ML estimates for real and hypothetical materials (not simulated directly)

When amorphous Zn26Sb2Se72 is calculated with ML-r2SCAN+rVV10 (remark: a learned potential made the glass), the Young's modulus is 23.0 GPa.
We ran ML-r2SCAN+rVV10 on a-HfScZrOx (Hf:Sc:Zr = 55:27:18) (remark: a learned potential made the glass) and found that its Young's modulus is 145 GPa.
When amorphous Al79La14B7 oxynitride with 39% N is calculated with ML-r2SCAN+rVV10 (remark: a learned potential made the glass), the Young's modulus is 147 GPa.
When amorphous Co83Hf10Zr7 is calculated with ML-r²SCAN (remark: a learned potential made the glass; the modulus is about 15% above a fully relaxed glass's), the Young's modulus is 145 GPa.